Machine-learning estimates, not calculations

At the ML-predicted r2SCAN+rVV10 level, Pnma MoGe2(001) on P4/mbm Ta3B2(100) shows a work of separation of 5.75 J/m².

At the ML-predicted r2SCAN+rVV10 level, Fd-3m Bi2Ir2O7(110) on C2/c LiTa3O8(110) (remark: this method failed a lab check: work of separation) shows a work of separation of 0.77 J/m².

According to ML-predicted r2SCAN+rVV10, Fddd TiSi2(001) on Fm-3m NaF(100) (remark: this method failed a lab check: work of separation) has a work of separation of 0.53 J/m².

At the ML-predicted r2SCAN+rVV10 level, cubic TiIr3(100) on a cubic ErMg(100) substrate shows a work of separation of 4.7 J/m².